# Surrogate-model predictions for possibly hypothetical materials (not simulated directly)

- SrRu2O6(11-20) slab (space group P63, no. 173): ML-r2SCAN IP 5.49 eV
- Sb2O2Se(010) slab (space group Pnnm, no. 58): ML-r2SCAN+rVV10 IP 5.46 eV
- Sc2S3 (space group R-3c), (0001) surface: ML-r2SCAN IP 7.45 eV
- AgCdInSe3(110) slab (space group C2221, no. 20): ML-r2SCAN+rVV10 IP 5.85 eV
- Zn5O2(PO4)2(110) slab (space group Cmc21, no. 36): ML-r2SCAN+U IP 7.08 eV
- beryllium selenide(0001) slab (space group P-3m1, no. 164): ML-r2SCAN+rVV10 IP 6.25 eV
- Na3Sr2F7 (space group I4/mmm), (116) surface: ML-r2SCAN IP 7.03 eV
- Cd2ZnGa3As3S3 (space group Pmm2), (100) surface: ML-r2SCAN+rVV10 IP 5.63 eV